crystal; symmetry; case; functional; remark; result
amorphous Si24Sb6Te59S11; -; -; ML-r²SCAN+rVV10; a learned potential made the glass; density ρ 4.40 g/cm^3
YCuO2; P2/c, No. 13; Y vacancy hopping, ion charge: 3, path: the easiest; ML-HSE06 on a learned potential's paths; -; migration energy 1.85 eV
Cu3Au(111)/GeS monolayer contact; -; -; ML-r²SCAN+rVV10 with HSE06 band edges; this method failed a lab check; n-type SBH 1.06 eV
hexagonal VP(10-10)/trigonal SiO2(01-11) interface; -; -; ML-r²SCAN+rVV10; this method failed a lab check; work of separation (WoS) 1.01 J m⁻²
CaCuIn4; P6_3mc, No. 186; -; ML-r2SCAN; -; elastic shear modulus 20.3 GPa
Ca4Zn9Ga16Co3; C2/m, No. 12; -; ML-r2SCAN; -; elastic shear modulus 47.2 GPa
Mg3Zn2O5; C2/m, No. 12; H interstitial (H_i); an ML model of the study of a defect (r²SCAN, against HSE06's band edges, with one trapped carrier's self-interaction removed); further charges may be stable; defect formation energy (DFE) with E_F at the center of the band gap, under defect-favoring growth conditions 1.54 eV
Ra6SrCa2Bi6; P-1, No. 2; -; ML-r²SCAN+rVV10; -; electron effective mass m* 0.207 mₑ